Calculated results with some random noise added

BN (space group P63/mmc), Cl atom at an interstitial site, q = -1, hexagonal; approximate r2SCAN; activation energy for migration (within the (0 0 1) plane) 0.05 eV
Si-I, Sn in place of one Si atom next to Sn replacing a Si atom; approximate HSE06; binding energy for all-neutral constituents -0.38 eV
Hf0.5Zr0.5O2 in hafnia's polar orthorhombic form, with Hf and Zr in alternate (001) planes, nearest-neighbour pair of the Ga_Hf substitutional defect and the W_Hf substitutional defect; approximate HSE06 (remark: a level of Ga_Hf–W_Hf may be missing); depth of the +1/0 level below the CBM 2.39 eV
litharge-type SnO, In on the Sn site next to an In_Sn substitution; approximate HSE06; stabilization energy of the pair in In_Sn(-1) + In_Sn(-1) → In_Sn–In_Sn(-2) 0.4 eV
monoclinic ZrO2, N_O-V_O complex; approximate HSE06 (remark: at or just beyond a band edge in HSE06); position of the -1/-2 level above the VBM 5.57 eV
monoclinic HfO2 (space group P21/c), Sn on Hf's site next to Y on Hf's site; approximate HSE06; charge-neutral pair binding energy 0.62 eV
TiO2 (space group I41/amd), interstitial Zn atoms [+2], anatase; approximate r2SCAN; activation energy for migration (in all three dimensions) 0.85 eV
sapphire (Al2O3), nearest-neighbor pair of a Hf_Al substitution and F on the O site; approximate HSE06 (remark: some electrons of F_O–Hf_Al(-3) may be the host's own); transition level above valence band (-2/-3) 8.02 eV
fluorite CaF2, vacancy-mediated Ga_Ca (V_Ca partner), q = -1; approximate r2SCAN; diffusion barrier (in all three dimensions) 1.52 eV
bulk 2H-WSe2, extra, interstitial hydrogen atom beside a chlorine atom occupying a selenium site; approximate HSE06; +2/+1 charge-state transition energy above the VBM 0.64 eV
carborundum (space group P6_3mc), diffusion of interstitial vanadium, 4H, neutral, unpaired electrons: 1; approximate r2SCAN meta-GGA (remark: The lowest form's or the saddle's largest moves, in the smaller cell and then in HSE06, add up to over 0.8 Å, so HSE06's value is less sure); E_mig within the (0 0 1) plane 3.66 eV
InGaZnO4 (space group P2/m), extra F atom between lattice sites in the first coordination shell of substitutional Al on the Ga site, an ordered alloy; approximate HSE06 (remark: Al_Ga–F_i can rearrange into a lower defect; F_i can rearrange into a lower defect); complex binding energy with E_F at the valence band's top 0.05 eV
bixbyite Sc2O3, F_O-H_i complex; approximate HSE06; transition level above valence band (0/-1) 5.77 eV
bixbyite In2O3, complex of N occupying one O site and substitutional Ga on the In site at nearest-neighbour separation; approximate HSE06; stabilization energy of the pair in Ga_In(0) + N_O(-1) → Ga_In–N_O(-1) -0.7 eV
alpha-quartz SiO2 (space group P3221), vacant Si site in the first coordination shell of a vacant O site; approximate HSE06; stabilization energy of the pair in v_O(0) + v_Si(-1) → v_O–v_Si(-1) 5.16 eV
beta-Ga2O3 (space group C2/m), F at a site normally held by O directly beside Ca at a site normally held by Ga; approximate HSE06; transition level above valence band (+1/0) 0.88 eV